Values estimated by a neural network for possibly hypothetical materials

[ML-r2SCAN] face-centered tetragonal indium, dilute Cu solute: heat of solution with respect to the pure elemental solute = 0.8 eV